{"compound": "MoO₆Pb₂Sn", "space_group": "P2₁/c", "method": "ML-r2SCAN", "vibrational free energy (298 K) [meV/atom]": 12}
{"compound": "BCsO₈P₂Zn", "space_group": "P1̄", "method": "ML-r2SCAN", "vibrational free energy (298 K) [meV/atom]": 68}
{"compound": "Zr2Ru3Sb2", "space_group": "R3m", "method": "ML-r2SCAN", "vibrational free energy (298 K) [meV/atom]": -15}
{"compound": "Cu₂Ga₃", "space_group": "P3̄m1", "method": "ML-r2SCAN", "vibrational free energy (298 K) [meV/atom]": -35}